Surrogate-model predictions for known or invented materials (not first-principles results):

Q: What does ML-r2SCAN+rVV10 give for Na2ZnSiTe4 in I-4?
A: The rigidity modulus is 6.2 GPa.

Q: What does ML-r2SCAN+rVV10 give for the (0001) surface plane of Sb₂Sn₂As₃ in R3̄m?
A: The surface energy is 0.28 J m⁻².

Task: estimate the ML-r2SCAN+rVV10 result for amorphous 73ZnO–12.4Ta₂O₅–14.6MgO (mol%) (remark: a learned potential made the glass).
Answer: mass per unit volume 6.27 g/cm^3

Q: What does ML-r2SCAN with HSE06 band edges give for a N antisite on the Gd site (NGd) in GdNO₄ in I4₁/amd (remark: further charges may be stable)?
A: The (1+/0) level relative to the valence band maximum is 1.15 eV.

Task: estimate the ML model of a dielectric-dependent hybrid + spin-orbit coupling result for the β-Ga₂O₃/β-Ga₀.₇₅Al₁.₂₅O₃ interface grown on β-Al₀.₂₅In₀.₂₅Ga₁.₅O₃(010) (remark: this method failed a lab check).
Answer: VBO (β-Ga₂O₃ − β-Al₁.₂₅Ga₀.₇₅O₃) 0.08 eV

Task: estimate the ML-HSE result for scandium hafnium sulfide (ScHf₃S₆) in C2/m.
Answer: estimated VBM–CBM gap 0.00 eV

Task: estimate the ML-optB88-vdW result for Cu2RhS4 in Imma.
Answer: formation enthalpy -0.38 eV per atom

Q: What does ML-r²SCAN give for a-HfO₂ covered by TiPt (remark: a learned potential made the glass)?
A: The work of adhesion Wad for rigid separation is 3.36 J m⁻².